Properties predicted by machine learning for materials that may not exist (not first-principles results):

[ML-r2SCAN+rVV10 shifted to the HSE06 gap] NaTl2InF6 (space group P42/mmc): predicted absorption threshold measured from the band-gap energy = 0.153 eV
[ML-r2SCAN shifted to the HSE06 gap + SOC] CsLaMo2O8 (space group P21/c): predicted absorption threshold measured from the band-gap energy = 0.063 eV
[ML-r2SCAN+U+rVV10 shifted to the HSE06 gap] WF4 (space group P42/mnm): predicted absorption threshold measured from the band-gap energy = 1.549 eV
[ML-r2SCAN+rVV10 shifted to the HSE06 gap] ordered CsErSe0.8S1.2 (space group I-4) (remark: 4f levels left out): predicted absorption threshold measured from the band-gap energy = 0.451 eV
[ML-r2SCAN+rVV10 shifted to the HSE06 gap] La4H4O4F2 (space group C2/c): predicted absorption threshold measured from the band-gap energy = 0.226 eV
[ML-r2SCAN+rVV10 shifted to the HSE06 gap] NiCu2F6 (space group C2/c): predicted absorption threshold measured from the band-gap energy = 0.067 eV
[ML-r2SCAN+rVV10 shifted to the HSE06 gap] BeAs2S4 (space group C2/m): predicted absorption threshold measured from the band-gap energy = 0.261 eV
[ML-r2SCAN+rVV10 shifted to the HSE06 gap] InNa3Al4Se6 (space group C2/m): predicted absorption threshold measured from the band-gap energy = 0.388 eV
[ML-r2SCAN shifted to the HSE06 gap] K7Zr6F31 (space group R-3): predicted absorption threshold measured from the band-gap energy = 0.063 eV
[ML-r2SCAN+rVV10 shifted to the HSE06 gap] KAuGeS3 (space group P21/c): predicted absorption threshold measured from the band-gap energy = 0.341 eV
[ML-r2SCAN shifted to the HSE06 gap] Ca2As2O7 (space group P-1): predicted absorption threshold measured from the band-gap energy = 0.351 eV
[ML-r2SCAN shifted to the HSE06 gap] TlPS4 (space group I-4): predicted absorption threshold measured from the band-gap energy = 0.244 eV
[ML-r2SCAN+U shifted to the HSE06 gap] Ra3V2O8 (space group R-3m): predicted absorption threshold measured from the band-gap energy = 0.122 eV
[ML-r2SCAN+rVV10 shifted to the HSE06 gap] C4F4O4Cl2 (space group C2/c): predicted absorption threshold measured from the band-gap energy = 0.090 eV
[ML-r2SCAN+rVV10 shifted to the HSE06 gap] Cs2LiH3 (space group Cmcm): predicted absorption threshold measured from the band-gap energy = 0.107 eV
[ML-r2SCAN shifted to the HSE06 gap] SbO2 (space group I41/a): predicted absorption threshold measured from the band-gap energy = 0.232 eV